Estimates, from a fitted model

# ML-estimated melting point [kelvins]; ML-estimated Debye temperature Θ_D [K]
BaPb<sub>2</sub>F<sub>6</sub>: 1126 220
platinum difluoride (PtF<sub>2</sub>): 1049 220
ditantalum silicide (Ta<sub>2</sub>Si): 2949 390
Cs<sub>3</sub>PrBr<sub>6</sub>: 1035 110
Cr<sub>1.86</sub>Pt<sub>2.14</sub>: 2045 380
Ca<sub>3</sub>W<sub>8</sub>Au<sub>16</sub>: 1701 210
Pd<sub>2</sub>NiSb: 1331 240
Fe<sub>2</sub>CCl<sub>2</sub> (P-3m1): 878 250